Predictions of a model fitted to DFT

NdSmGa2O6 (space group #38), pair of Ga_Nd and Nd_Ga antisite defects, charge: 0 by ML-r2SCAN meta-GGA => energy to exchange two nearby atoms 3.50 eV
Cu4CoGe2S7 (space group C2) by ML-r2SCAN meta-GGA => shear modulus 37.5 GPa
non-crystalline LaSiTiOxNy (La:Si:Ti = 45:44:11, O:N = 65:35) by an ML model of a learned potential => density 4.76 g/cm³
WV2O7 (space group #14) by ML-HSE06 hybrid DFT => estimated band gap 1.87 eV